pyrochlore Ir<sub>2</sub>La<sub>2</sub>O<sub>7</sub>, La–Ir antisite pair, charge: 0
functional: ML-DFT (r2SCAN)
energy required to interchange two atoms on nearby lattice sites: 3.48 eV

amorphous SiO<sub>2</sub> covered by largely disordered Cd
functional: ML-DFT (r2SCAN)
remark: a learned potential made the glass
ideal work of separation with unrelaxed surfaces: 0.12 J m⁻²

orthorhombic In<sub>2</sub>AuBa (Cmcm)
functional: ML-DFT (r2SCAN)
unscreened plasma frequency: 3.81 eV

HfTiVS5 (Pca21), (101) surface
functional: ML-DFT (r2SCAN)
surface energy per unit area: 0.60 J m⁻²